These notes report only estimates from a machine-learned model of what the named methods would give, not calculations or measurements. Some random noise has been added.

Within estimated HSE06, the association energy (> 0 is attractive) for neutral defects for the F_O–Sᵢ complex in cuprite (Cu₂O) comes to about 3.41 eV.
For the B interstitial sitting between the Cu3Se2 film and the Si(110) surface (remark: an idealized interface), we find the estimated r²SCAN segregation energy to be about -2.5 eV.
Note on the first-neighbour pair formed by substitutional Zr on the Mo site and the La-on-Mo substitution in 1L-MoS2: binding energy (drop in energy from two distant neutral defects to one neutral pair) with estimated HSE06 is 0.62 eV.
The incremental interstitial binding energy that estimated HSE06 assigns to the complex formed when interstitial Pt joins a vacancy with three In on neighbouring lattice sites in diamond-cubic germanium (Fd-3m) (remark: all defects neutral) is about 2.2 eV.
Estimated HSE06 predicts the neutral-interstitial binding energy for the Co_i defect bound to a vacant site bordered by four S in substitutional positions in diamond cubic Si (Fd-3m) to be 0.67 eV.
Estimated HSE06 pair binding energy for 1L-MoS2 containing substitutional Ta on the Mo site and an added Ni atom on top of the layer as nearest neighbours (remark: all defects neutral): 1.5 eV.
Going by estimated r²SCAN, the work of separation after relaxation for an overlayer of Co(0001) on VB(111) (CrB structure) with H at 0.36 monolayer coverage at the buried interface (remark: not checked against measurements) should be 4.3 J/m².
Estimated r²SCAN predicts the minimum segregation energy (interface minus semiconductor interior, at the most favourable site) for substitutional Ga at the junction of V3Pt and Si(111) (remark: an idealized interface) to be -1.0 eV.
As for the Ir(001)/Nb2C(01-11) (anti-CdI2 structure) junction incorporating 1/2 ML of O (remark: not checked against measurements), the interfacial work of separation (both surfaces relaxed, impurity retained by the one that binds it more strongly) with estimated r²SCAN comes out at 0.9 J/m².
If estimated HSE06 is used for As on Al's site next to La on Al's site in α-Al2O3 (R-3c), the resulting pair binding energy (neutral pair from neutral constituents, energy released on pairing) is 0.56 eV.
Method: estimated HSE06; property: binding energy of the complex for neutral defects (positive = bound); structure: the H$_{i}$–S$_{N}$ center in gallium mononitride; value: 0.70 eV.
Entry for a H interstitial adjacent to a Ca atom occupying a Ge lattice site (H_i–Ca_Ge) in zinc-blende Si0.5Ge0.5 (F-43m, cubic, an ordered alloy): estimated HSE06 Eb for neutral defects (energy released on pairing) = 2.38 eV.
The binding energy (positive if they attract) (between neutral defects) for the (Ta_Ga–B_Ga) defect complex in gallium antimonide, according to estimated HSE06, is 0.49 eV.
For the complex formed when Ni at an interstitial site joins a vacant site bordered by four In in substitutional positions in diamond-cubic Ge (Fd-3m), we find the estimated HSE06 neutral-interstitial binding energy to be 0.9 eV.
The estimated HSE06 data give the incremental interstitial binding energy for the Cl interstitial added to the vacancy-dopant cluster In2V in Si-I (remark: all defects neutral) as about 3.7 eV.
Applied to Sn(100) in contact with W-terminated W2B(001) (CuAl2 structure) across an interface containing 6.5e14 atoms/cm² of B (remark: this method has passed no lab check, and failed one on pairs that react), estimated r²SCAN+rVV10 gives the relaxed work of separation (cost per unit area of detaching the film, with the impurity on the more favourable face) as 2.2 J/m².
